Neural-network predictions:

According to ML-r2SCAN meta-GGA, a Sr26Ca12HfO40(021) slab in Cm, monoclinic has an E_vac − E_VBM of 3.74 eV.

According to ML-r2SCAN meta-GGA, amorphous Al2O3 covered by Ta3Si, with 2 interfacial O atoms per nm² (remark: a learned potential made the glass) has an ideal work of separation with unrelaxed surfaces of 2.47 J/m2.